Estimates from a network trained on simulations for known or invented materials:

With ML-DFT (r2SCAN), we obtain for GeIrSe (P21/c) an εs of 23.

Calculations on PbYCuS3 (No. 62) with ML-r2SCAN and r2SCAN+rVV10 yield an εs of 35.

With ML-DFT (r2SCAN), we obtain for Rb3NbS4 (No. 215) an εs of 5.8.

With ML-DFT (r2SCAN), we obtain for Cu3In3SiSe8 (No. 81) an εs of 12.

Calculations on zirconium dibromide (No. 13) with ML-r2SCAN and r2SCAN+rVV10 yield an εs of 10.

With ML-hybrid DFT (HSE06), we obtain for RbScS2 (R-3m) an εs of 13.

With ML-r2SCAN and HSE06, we obtain for BeTl3V2Ir3Pd3O24 (No. 2) an εs of 21.

With ML-DFT (r2SCAN), we obtain for Ba3LaB2N5 (No. 176) an εs of 20.

With ML-r2SCAN+U and HSE06, we obtain for CaMnCr2O6 (No. 146) an εs of 13.

Calculations on K2O (Fm-3m) with ML-r2SCAN0 yield an εs of 7.

With ML-DFT (r2SCAN), we obtain for Mg3Nb2Al2SiO13 (No. 2) an εs of 17.

With ML-r2SCAN+U, with HSE06's ε∞, we obtain for Bi3Fe2RhO9 (No. 9) an εs of 40.

With ML-DFT (r2SCAN), we obtain for magnesium selenide (No. 225) an εs of 17.

With ML-DFT (r2SCAN), we obtain for CaCd(O2)2 (No. 14) an εs of 10.

Calculations on ordered Sr5B3Br0.5Cl0.5O9 (No. 195) with ML-DFT (r2SCAN) yield an εs of 10.

Calculations on LaYTi2O6 (No. 26) with ML-r2SCAN+U and HSE06 yield an εs of 21.

With ML-r2SCAN+rVV10 and HSE06, we obtain for KTl3Fe4S8 (No. 19) an εs of 18.

Calculations on GePd2S4 (No. 10) with ML-DFT (r2SCAN) yield an εs of 13.

Calculations on YNb3O6 (R32) with ML-r2SCAN and PBEsol+U yield an εs of 14.

Calculations on Lu2Ta9Ti3Nb6O30 (R-3) with ML-hybrid DFT (HSE06) yield an εs of 18.

With ML-r2SCAN+U, with HSE06's ε∞, we obtain for CuCoV4O12 (No. 2) an εs of 10.

Calculations on BaGa2Si2O8 (No. 15) with ML-DFT (r2SCAN) yield an εs of 8.

Calculations on HgP4 (No. 164) with ML-r2SCANh yield an εs of 14.

With ML-DFT (r2SCAN), we obtain for Na2Cr2SbS6 (No. 12) an εs of 13.

Calculations on K7CuMo2SO9 (P-6) with ML-r2SCAN and r2SCAN+rVV10 yield an εs of 7.

With ML-r2SCAN+U and HSE06, we obtain for Cr3AlS6 (No. 62) an εs of 10.

With ML-r2SCAN and r2SCAN+rVV10, we obtain for sodium sulphide (No. 225) an εs of 5.8.

With ML-DFT (r2SCAN), we obtain for yttrium indium oxide (No. 62) an εs of 28.

Calculations on Ga7S10 (No. 155) with ML-DFT (r2SCAN) yield an εs of 9.

With ML-DFT (r2SCAN), we obtain for Ba2In5FeRuO14 (No. 149) an εs of 18.

With ML-r2SCAN+U and HSE06, we obtain for Ti2MnO4 (Fdd2) an εs of 21.

Calculations on YAG (No. 230) with ML-DFT (r2SCAN) yield an εs of 11.